Machine-learning estimates, not calculations

## baddeleyite-type HfO2, N substituting for O paired with a Be_i interstitial
estimated HSE06 results
equilibrium binding energy at the conduction band's bottom: -0.07 eV